Estimates for ideal, clean interfaces

{"formula": "hexagonal BeO (11-20) on top of cubic Xe (110)", "xc": "ML-r²SCAN+rVV10", "ideal work of separation (W_sep) [J m-2]": 0.1}
{"formula": "α-Th (100) on top of H-phase Ti2AlN (0001)", "xc": "ML-r²SCAN+rVV10", "ideal work of separation (W_sep) [J m-2]": 3}
{"formula": "fluorite-type PtIn2 (111) on top of D88 Ti5Si3 (0001)", "xc": "ML-r²SCAN+rVV10", "ideal work of separation (W_sep) [J m-2]": 3}
{"formula": "Cmcm ZrSi2(010) on Fd-3m Si(110)", "xc": "ML-r²SCAN+rVV10", "remark": "this method failed a lab check: work of separation", "ideal work of separation (W_sep) [J m-2]": 2.9}
{"formula": "I4/mmm In(110) on Pn-3m Ag2O(100)", "xc": "ML-r²SCAN+rVV10", "remark": "this method failed a lab check: work of separation", "ideal work of separation (W_sep) [J m-2]": 2}
{"formula": "monoclinic TaSe3 (001) on top of hexagonal close-packed Os (0001)", "xc": "ML-r²SCAN+rVV10", "ideal work of separation (W_sep) [J m-2]": 2}
{"formula": "hexagonal LaCu2 (10-10) on top of rhombohedral SrCN2 (01-12)", "xc": "ML-r²SCAN+rVV10", "remark": "this method failed a lab check: work of separation", "ideal work of separation (W_sep) [J m-2]": 1}
{"formula": "face-centered cubic Au (111) on top of cubic Co2MnSi (111)", "xc": "ML-r²SCAN+rVV10", "ideal work of separation (W_sep) [J m-2]": 3.2}
{"formula": "trigonal Mg3Sb2 (0001) on top of zinc-blende AgI (111)B", "xc": "ML-r²SCAN+rVV10", "ideal work of separation (W_sep) [J m-2]": 0.7}
{"formula": "cubic CsBr (110) on top of monoclinic Cu2SiS3 (010)", "xc": "ML-r²SCAN+rVV10", "ideal work of separation (W_sep) [J m-2]": 0.3}
{"formula": "Im-3m V(110) on R-3c NdAlO3(10-14)", "xc": "ML-r²SCAN+rVV10", "remark": "this method failed a lab check: work of separation", "ideal work of separation (W_sep) [J m-2]": 2.7}
{"formula": "tetragonal Y2BiO2 (101) on top of cubic GaAs (111)B", "xc": "ML-r²SCAN+rVV10", "remark": "this method failed a lab check: work of separation", "ideal work of separation (W_sep) [J m-2]": 1.4}
{"formula": "hexagonal VP (10-10) on top of TiSi2 (001) (Cmcm)", "xc": "ML-r²SCAN+rVV10", "ideal work of separation (W_sep) [J m-2]": 2.2}
{"formula": "cubic ZrIr3 (100) on top of trigonal La2O2S (01-11)", "xc": "ML-r²SCAN+rVV10", "remark": "this method failed a lab check: work of separation", "ideal work of separation (W_sep) [J m-2]": 1.8}
{"formula": "Pnma Cr3C(011) on P63mc GaN(11-20)", "xc": "ML-r²SCAN+rVV10", "remark": "this method failed a lab check: work of separation", "ideal work of separation (W_sep) [J m-2]": 3.4}
{"formula": "Imma BaAg2(112) on Pm-3m MgAg(110)", "xc": "ML-r²SCAN+rVV10", "ideal work of separation (W_sep) [J m-2]": 1.4}